a-GeNbSrON (20.4 at.% Ge, 13.9 at.% Nb, 1.4 at.% Sr, 38.5 at.% O and 25.7 at.% N) was studied in an ML model of a learned potential, where its ρ equals 4.58 g cm⁻³.
Aluminum diffusing interstitially in Al₅C₃N (No. 186) (ion charge: 2, path: the easiest) was studied in ML-r²SCAN on a learned potential's paths, where its E_mig equals 0.72 eV.
the junction between β-AlGaO₃ and β-Al₀.₂₅In₀.₅Ga₁.₂₅O₃, pseudomorphic on β-Al₀.₂₅Ga₁.₇₅O₃(010) was studied in an ML model of a dielectric-dependent hybrid + SOC (remark: this method failed a lab check), where its E_v(β-AlGaO₃) - E_v(β-Al₀.₂₅In₀.₅Ga₁.₂₅O₃) equals -0.18 eV.
a NbTa gate on a-HfO₂ was studied in ML-r2SCAN meta-GGA (remark: a learned potential made the glass; this method failed a lab check), where its eWF equals 3.74 eV.
an Ac₂SnSe(130) slab (No. 63) was studied in ML-r2SCAN meta-GGA, where its surface energy σ equals 0.57 J/m².
Within ML-r2SCAN meta-GGA, HfFeMg₅ (No. 123) is found to have a modulus of rigidity (G) of 32.1 GPa.
Within ML-r²SCAN+rVV10, Sn₃SeS₃ (No. 11) (remark: without LO-TO splitting) is found to have a highest-frequency Γ mode without LO–TO splitting of 302 cm⁻¹.
Ga2Fe15Ge14 (Pnma) was studied in ML-r2SCAN meta-GGA, where its modulus of rigidity (G) equals 76 GPa.
Within ML-r²SCAN+rVV10, the (001) surface of Ca5AlIn2GeP5 (Pmm2) (from the bulk band edges) is found to have an ionization potential of 3.04 eV.
The (100) surface of ThAl2SiSe3S (I-4) was studied in ML-r2SCAN meta-GGA, where its ionization potential equals 5.03 eV.
the junction between Zn₀.₁₂₅Cd₀.₈₇₅S₀.₅₆₂₅Te₀.₄₃₇₅ and GaAs, pseudomorphic on GaAs(001) was studied in ML-HSE06 + SOC (remark: this method failed a lab check), where its E_c(GaAs) - E_c(Zn₀.₁₂₅Cd₀.₈₇₅S₀.₅₆₂₅Te₀.₄₃₇₅) equals 0.26 eV.
a Tl₃Ti₂Zr₄N₄(0001) slab (No. 187) was studied in ML-r2SCAN meta-GGA, where its work function Φ equals 4.18 eV.
a crystalline TaZrN₂ gate on a-HfO₂ was studied in ML-r2SCAN meta-GGA (remark: a learned potential made the glass), where its rigid work of separation equals 1.23 J/m².
Within ML-HSE06 + SOC, CdS0.0625Te0.9375/Cd0.8125Mg0.1875Se0.25Te0.75 on CdTe(001) (remark: this method failed a lab check) is found to have an E_c(Cd₀.₈₁₂₅Mg₀.₁₈₇₅Se₀.₂₅Te₀.₇₅) - E_c(CdS₀.₀₆₂₅Te₀.₉₃₇₅) of 0.03 eV.
V₈O (No. 139) was studied in ML-r2SCAN meta-GGA, where its estimated bandgap energy equals 0.00 eV.
Within ML-HSE06 + SOC, the junction between GaAs and GaAs₁₋ₓPₓ (x = 0.75), pseudomorphic on GaP(110) (remark: this method failed a lab check) is found to have an E_c(GaAs₀.₂₅P₀.₇₅) - E_c(GaAs) of 0.22 eV.
Within ML-r²SCAN with HSE06 band edges, the oxygen vacancy (VO) in CaTa₂O₆ (No. 136) (in the growth limit that most favours this defect) (remark: further charges may be stable) is found to have a formation energy with the Fermi level at midgap of -1.01 eV.
Within ML-HSE06 + SOC, the junction between InAs₁₋ₓPₓ (x = 0.1875) and In₀.₆₂₅Al₀.₃₇₅As₀.₄₃₇₅Sb₀.₅₆₂₅, pseudomorphic on InAs(001) (remark: this method failed a lab check) is found to have an E_c(In₀.₆₂₅Al₀.₃₇₅As₀.₄₃₇₅Sb₀.₅₆₂₅) - E_c(InAs₀.₈₁₂₅P₀.₁₈₇₅) of 0.70 eV.
Within ML-r²SCAN+rVV10, the (001) surface of MnSb3(PO4)6 (P1) is found to have an ionization potential of 7.91 eV.
Within ML-r2SCAN meta-GGA, a BaBe₂(BO₃)₂(130) slab (No. 70) is found to have an ionization potential of 5.71 eV.
Within ML-r²SCAN+rVV10 with HSE06 band edges, Pt(001) on Mg-ended KMgF3(001) (cubic perovskite structure) is found to have an E_c − E_F at the interface of 5.62 eV.
Within ML-HSE06 hybrid DFT, Li₄NH (No. 88) is found to have a formation enthalpy of -0.37 eV/atom.
Within ML-HSE06 + SOC, the junction between AlAs₁₋ₓSbₓ (x = 0.125) and AlAs₁₋ₓPₓ (x = 0.3125), pseudomorphic on In₀.₅₆₂₅Al₀.₄₃₇₅P(110) (remark: this method failed a lab check) is found to have an E_v(AlAs₀.₈₇₅Sb₀.₁₂₅) - E_v(AlAs₀.₆₈₇₅P₀.₃₁₂₅) of 0.34 eV.
Within ML-r2SCAN meta-GGA, Y₂Sc₃B₇O₁₈ (No. 155) is found to have an incompressibility of 151 GPa.
monolayer MoSSe (Se side down) on TaC(100) was studied in ML-r²SCAN+rVV10 with HSE06 band edges (remark: this method failed a lab check), where its E_c − E_F at the interface equals 0.38 eV.
Within ML-r²SCAN+rVV10, TiAlN₂ (001) [rock salt (100)] on top of PtSn₂ (111) (remark: this method failed a lab check) is found to have an ideal work of separation of 1.42 J/m².
a Mn₃Mo gate on a-ZrO₂ was studied in ML-r2SCAN meta-GGA (remark: a learned potential made the glass), where its rigid work of separation equals 2.94 J/m².
a Sc₇B₈O₃(0001) slab (No. 164) was studied in ML-r2SCAN meta-GGA, where its work function Φ equals 4.39 eV.
Within ML-r²SCAN+rVV10, K2AgBr4 (P4/mmm) is found to have an estimated bandgap energy of 0.37 eV.
Within ML-r2SCAN meta-GGA, RaPrGaO₄ (No. 107) is found to have a modulus of rigidity (G) of 64 GPa.
Within ML-r²SCAN+rVV10 with HSE06 band edges, Ti₅Si₃ (101̄0)/RuSi (110) (remark: this method failed a lab check) is found to have an E_c − E_F at the interface of 0.44 eV.
Within ML-r2SCAN meta-GGA, MgMoO₄ (No. 63) is found to have an incompressibility of 66 GPa.